Throughout this document, values are a machine-learned model's estimates of what the named functional would produce, not calculations or measurements. Some random noise has been added.

Evaluating the neutral-pair binding energy (positive when the pair is more stable than its separate neutral parts) for the Sc_Ga substitutional defect paired with Si at a site normally held by P at nearest-neighbour distance in GaP (F-43m) with ML-HSE06 gives 0.11 eV.
Based on ML-HSE06, the defect binding energy (pair and separate parts all uncharged, positive means bound) for the V_Hf defect in Hf0.5Zr0.5O2 in hafnia's polar orthorhombic form, with Hf and Zr in alternate (001) planes after capturing Zn at an interstitial site is estimated at 9.3 eV.
What does ML-HSE06 give for the defect-pair binding energy (all species neutral, positive for attraction) of BeO (P63mc) with one Ta atom in place of a host Be atom sitting right next to Te substituting for O? 0.2 eV.
Checked the ML-HSE06 neutral binding energy (referenced to the two isolated neutral defects, positive if pairing is favoured) for a pair of adjacent defects in tetragonal SrTiO3 comprising one Cr atom in place of a host Ti atom and the Sr vacancy and got about 0.5 eV.
Note on interstitial Fe adjacent to In occupying one Ti site in SrTiO3: neutral-pair binding energy with ML-HSE06 is 3.25 eV.
Based on ML-HSE06, the pairing energy (isolated neutral defects minus neutral pair, positive if bound) for the Au-on-La substitution next to Br occupying one O site in LaAlO3 is estimated at about 5.25 eV.
Density functional theory with ML-HSE06 puts the binding energy (drop in energy from two distant neutral defects to one neutral pair) for a pair of adjacent defects in rutile SnO2 comprising a single Ba atom replacing Sn and the H_O substitutional defect at 2.1 eV.
ML-HSE06 predicts the pair binding energy for Zn occupying one Ga site as a nearest neighbour of the In vacancy in InGaAs2 (remark: all defects neutral) to be 0.3 eV.
